InP/CdS0.75Se0.25 on ZnSe(001) by ML-HSE06 + SOC (remark: this method failed a lab check) => VBO (InP relative to CdS0.75Se0.25) 0.77 eV
cubic ordered In0.875Al0.125P (space group F-43m, No. 216), point defect Fe_In by ML-HSE (remark: further charges may be stable) => trap level Et − Ev (0/1-) 0.77 eV